Estimated by a model fitted to DFT

Formula, Space group, Case, Functional, Remark, Result
MgO, Fm-3m, 1NN complex of a single Ca atom replacing Mg with a single H interstitial, ML-predicted HSE06, shallow levels aren't counted, +1/-1 level relative to the VBM 4.76 eV
h-BN, P63/mmc, Hf on B's site next to Si on B's site, ML-predicted HSE06, -, binding energy (positive if they attract) (Hf_B(+1) + Si_B(0) → Hf_B–Si_B(+1)) 0.6 eV
HfO2, Pca21, "complex of C on the Hf site and an extra, interstitial Co atom", ML-HSE06, -, binding energy (positive if they attract) (Fermi level at mid-gap) 1.76 eV
zinc-blende InP, -, Ni on interstitial sites with charge 0, ML-predicted r2SCAN, -, rate-limiting migration barrier 0.73 eV
c-Si, -, complex of a B_Si substitution and a Li_i interstitial, ML-predicted HSE06, -, neutral-state association energy 1.48 eV
α-quartz SiO2, -, Be interstitial in the 0 charge state, estimated HSE06, -, long-range migration barrier 1.39 eV
ceria (CeO2), Fm-3m, complex of substitutional Al on the Ce sublattice and As replacing an O atom, ML-HSE06, -, complex binding energy with E_F at mid-gap 2.67 eV
monoclinic Ga2O3, -, P on O's site next to Ti on Ga's site, estimated HSE06, -, binding energy evaluated at the conduction band's bottom -0.14 eV
zinc-blende GaAs, -, nitrogen substituting for arsenic paired with interstitial potassium, ML-predicted HSE06, -, binding energy (positive if they attract) (between neutral defects) -0.03 eV
c-In2O3, -, complex of phosphorus in place of one indium atom and sulfur on the oxygen site, surrogate HSE06, -, energy released by the reaction P_In(+2) + S_O(0) → P_In–S_O(+2) 0.83 eV
CaF2, Fm-3m, substitutional silver on the calcium sublattice next to a cobalt atom at an interstitial site, estimated HSE06, -, binding energy (positive if they attract) (Ag_Ca(0) + Co_i(+2) → Ag_Ca–Co_i(+2)) 1.18 eV
diamond (C), -, nearest-neighbour pair of O occupying one C site and an interstitial N atom, surrogate HSE06, -, binding energy associated with O_C(+1) + N_i(0) → O_C–N_i(+1) 4.14 eV
Al2O3, -, "interstitial Si in the -2 charge state, θ-phase", ML-r2SCAN, -, migration barrier 0.92 eV
monoclinic ZrO2, P21/c, Ni_Zr substitution paired with an O_i interstitial, ML-HSE06, -, complex binding energy for total charge -2 0.59 eV
zinc-blende CdTe, F-43m, extra Mn atom between lattice sites next to I occupying one Te site, ML-HSE06, -, pair binding energy (I_Te(+1) + Mn_i(0) → I_Te–Mn_i(+1)) 0.15 eV
"SiGe, ordered as zinc blende (the real alloy is random)", -, manganese atom at an interstitial site beside nickel substituting for germanium, ML-predicted HSE06, shallow levels aren't counted, 0/-1 thermodynamic level (from VBM) 0.9 eV
wurtzite GaN, P63mc, interstitial Cl atom adjacent to Ta at a site normally held by Ga, surrogate HSE06, -, binding energy (positive if they attract) (Ta_Ga(+1) + Cl_i(0) → Ta_Ga–Cl_i(+1)) 1.35 eV
tetragonal SrTiO3, I4/mcm, nearest-neighbor pair of a Ni_Ti substitution and niobium at a strontium site, ML-HSE06, shallow levels aren't counted, transition level for +3/+2 relative to the VBM 0.88 eV
hexagonal La2O3, P-3m1, complex of a Be_i interstitial and a Be_i interstitial, ML-estimated HSE06, -, binding energy (positive if they attract) (Fermi level at mid-gap) -0.33 eV
Pt, Fm-3m, "substitutional Br on the Pt sublattice diffusing with a Pt vacancy, fcc", ML-predicted r2SCAN, -, diffusion barrier 0.98 eV
cubic BAs, F-43m, Fe_B-Nb_B complex, ML-predicted HSE06, shallow levels aren't counted, +1/0 level relative to the VBM 0.89 eV
CoSi2, Fm-3m, "P_Co with a neighbouring V_Co, fluorite-type", ML-estimated r2SCAN, -, activation energy for migration 2.85 eV
ZnTe, F-43m, nearest-neighbour pair of substitutional Ge on the Zn site and a single Si atom replacing Zn, estimated HSE06, shallow levels aren't counted, transition level below conduction band (+2/0) 0.98 eV
2H-WSe2, P63/mmc, Sn on W's site next to a vacancy of Se, ML-HSE06, -, binding energy with the Fermi level at the conduction band's bottom 0.29 eV
α-SnO, -, Ba atom occupying a Sn site paired with Na in place of one Sn atom, ML-predicted HSE06, shallow levels aren't counted, 0/-1 thermodynamic level below the CBM 0.39 eV
HfZrO4, Pc, "P occupying one Zr site directly beside a single Li interstitial, an ordered alloy", ML-HSE06, -, binding energy (positive if they attract) (P_Zr(-3) + Li_i(+1) → P_Zr–Li_i(-2)) 1.47 eV
wurtzite AlN, -, interstitial Cr beside substitutional Zn on the Al sublattice, ML-estimated HSE06, -, binding energy of the complex formed via Zn_Al(-1) + Cr_i(+2) → Zn_Al–Cr_i(+1) 1.7 eV
diamond-cubic Ge, Fd-3m, complex of O on the Ge sublattice and interstitial Be at nearest-neighbour separation, ML-predicted HSE06, -, pair binding energy at total charge 0 2.18 eV
hafnon (HfSiO4), -, H at an interstitial site as a nearest neighbour of C at a site normally held by Hf, estimated HSE06, shallow levels aren't counted, +1/-1 level below the conduction band minimum 3.36 eV
4H-SiC, P63mc, interstitial F atom and an interstitial K atom on neighbouring sites, ML-predicted HSE06, -, reaction energy gain for F_i(+1) + K_i(+1) → F_i–K_i(+2) 0.12 eV
wurtzite ZnO, P63mc, interstitial copper beside niobium on the zinc site, estimated HSE06, -, stabilization energy of the pair in Nb_Zn(+1) + Cu_i(+1) → Nb_Zn–Cu_i(+2) -0.3 eV
quartz-type GeO2, -, B_Ge-La_Ge pair, ML-predicted HSE06, shallow levels aren't counted, 0/-1 thermodynamic level (from VBM) 2.09 eV